ML estimates for possibly hypothetical materials (not calculations)

Dy₂ZnS₄ (dysprosium zinc sulfide) (Pnma, orthorhombic), Hf incorporated on the Dy sublattice by ML-hybrid DFT (HSE06) (remark: further charges may be stable; 4f levels left out) => donor level (+/0) above Ev 2.68 eV